Neural-network predictions

We ran ML-r²SCAN on BaSrY2S5(4 0 1) surface (space group C2/m) and found that its ionization energy is 5.2 eV. We ran ML-r²SCAN+rVV10 on Na7Li2Nb3GeO13(1 0 0) surface (space group Pmma) and found that its ionization energy is 4.0 eV. We ran ML-r²SCAN on In and N on each other's sites in Hf2InN (space group R3m) (charge: 0) and found that its energy to exchange two nearby atoms is 5.5 eV. When CaHfSiO5 (space group C2/c) is calculated with ML-r²SCAN, the hole mass is 2.4 m_e. We ran ML-r²SCAN on BaCaGd4O8 (space group P1) and found that its estimated band gap is 3.8 eV. When amorphous Te59Ge36Al5 oxide is calculated with ML-r²SCAN+rVV10 (remark: a learned potential made the glass), the formation energy is -1.4 eV/atom. When a neutral C vacancy in HfNbGaC (space group P63mc) (C-rich) is calculated with ML-r²SCAN, the formation energy is 3.2 eV. We ran an ML model of a learned potential on amorphous Ga19Sb39Se12Si11Te19 and found that its density is 5.3 g/cm³. When the (010) surface of Nb2RhS5 (space group Cmcm) is calculated with ML-r²SCAN+rVV10, the work function is 5.9 eV. We ran ML-HSE on Fe_Zn in CdZn4Te4S (space group Imm2) (remark: further charges may be stable) and found that its transition level above valence band (+1/0) is 0.0 eV. We ran ML-r²SCAN+rVV10 with HSE06 band edges on the rhombohedral AgInO2(01-12)/cubic CaSe(100) heterojunction and found that its valence offset (film less substrate) is -0.8 eV. When bilayer CdInAlS4 is calculated with ML-r²SCAN+rVV10 (remark: this method failed a lab check), the work of separation is 0.29 J/m². We ran ML-r²SCAN on CuYSe2 (space group R-3m) and found that its bulk modulus is 60 GPa. When a neutral O vacancy in IrO (space group P-62m) (O-rich) is calculated with ML-r²SCAN+U, the formation energy is 2.4 eV. When Sc4Au5In (space group P4/mmm) is calculated with ML-r²SCAN, the shear modulus is 34 GPa. We ran ML-r²SCAN on Nb3O4S2 (space group P3m1) and found that its estimated band gap is 0.0 eV.